Estimates from a network trained on simulations for known or invented materials

At the ML-DFT (r2SCAN) level, ScMg2Cu (space group Cmcm) shows a σ_abs/V for a small spherical nanoparticle in water at λ = 700–1350 nm of 4.29 μm²/μm³. According to ML-DFT (r2SCAN), Ca6Al2Si9 (space group Fmmm) has a D(E_F) of 0.351 per eV per atom. At the ML-DFT (r2SCAN) level, Rh8Co (space group I4/mmm) shows a Fermi-level spin polarization magnitude of 1.8 %. According to ML-r2SCAN shifted to the HSE06 gap + SOC, tetragonal Pa3I8Br3Cl4 (space group I4/m, no. 87) has a n_c(589 nm) of 2.39. According to ML-r2SCAN+rVV10, monoclinic ZrHgH16C8SN6 (space group C2/m, no. 12) has a volume of 11.1 Å³/atom. At the ML-r2SCAN+rVV10 shifted to the HSE06 gap level, orthorhombic InSbTe (space group Pnma, no. 62) shows a direct absorption onset at α = 10 μm⁻¹ of 1.86 eV. According to ML-DFT (r2SCAN), monoclinic Au6ZnMn2 (space group C2/m, no. 12) has a largest spin magnetic moment in an atom-centered sphere of 4.25 Bohr magnetons. At the ML-r2SCAN+U level, AlGaFe2F11 (space group R-3) shows a mean-field estimate of the ordering temperature of 24.2 K. According to ML-DFT (r2SCAN), rhombohedral Co4Cr4Ta3Y3N6 (space group R-3m, no. 166) has a Poisson's coefficient ν of 0.240. According to ML-DFT (r2SCAN), triclinic CaLaO5V (space group P-1, no. 2) has an intensity of the strongest infrared line of 1385 km/mol. According to ML-DFT (r2SCAN), Ba21Y14Zn5Pt6Au15 (space group Ima2) has an absorptive part ε_2 of the complex permittivity for 633 nm light of 12.0. At the ML-DFT (r2SCAN) level, orthorhombic Rh2Sn4MgCa (space group Pbcn, no. 60) shows a g(E_F) of 0.314 per eV per atom.